At the ML-r²SCAN level, KInO in C2/m, no. 12 shows a r2SCAN electronic dielectric constant of 5.03.